1. Co$_{2}$NiSb$_{6}$ (space group P-31m, trigonal), Ni–Sb antisite pair, charge: 0: ML-r²SCAN+rVV10 energy to exchange two nearby atoms 3.07 eV
2. YInN2 (space group Cmcm): ML-DFT-r2SCAN bulk modulus 143 GPa